Read every value below as a machine-learned estimate of what the stated method would give, not as a calculation or measurement. Some random noise has been added.

The surrogate r2SCAN prediction for the best-site segregation energy (interface minus semiconductor interior) of an interstitial Zr atom at the interface of EuSi2 (ThSi2 type) on Si(001) (remark: an idealized interface) is about -2.5 eV.
For the 1NN complex of the Co_i defect with substitutional S on the O site in MgO, we find the surrogate HSE06 association energy (energy released on pairing, with all species neutral) to be about 1.2 eV.
Checked the surrogate HSE06 association energy (energy released on pairing, with all species neutral) for the 1NN complex of an interstitial Zr atom with As at a site normally held by Ge in Ge (Fd-3m) and got about 0.7 eV.
Applied to the Ca(001)/aluminium diboride-type ScB2(10-11) interface after the addition of a sheet density of 3.2e14 Cl atoms per cm² (remark: this method has passed no lab check, and failed one on pairs that react), surrogate r2SCAN+rVV10 gives the relaxed work of separation (impurity left on the energetically preferred surface) as 1.57 J/m2.
The bulk-to-interface segregation energy obtained with surrogate r2SCAN for H at an interstitial site at the interface that Si(111) forms with Ta2B (remark: an idealized interface) is -0.7 eV.
This section concerns an interface holding Mg at a coverage of 0.80 ML between Au(001) and FeSi-type CoSi(110) (remark: this method has passed no lab check, and failed one on pairs that react), whose relaxed work of separation in surrogate r2SCAN+rVV10 is about 2.9 J/m2.
Within surrogate HSE06, the incremental interstitial binding energy for an extra Pt atom between lattice sites bound to a vacancy whose nearest neighbours include one Mg in germanium (remark: all defects neutral) comes to 3.0 eV.
For the pair binding energy (energy of the isolated neutral defects minus that of the neutral pair) for the first-neighbour pair formed by a single Zr atom replacing Ge and Sb at a site normally held by Ge in germanium, the surrogate HSE06 value is about 1.33 eV.
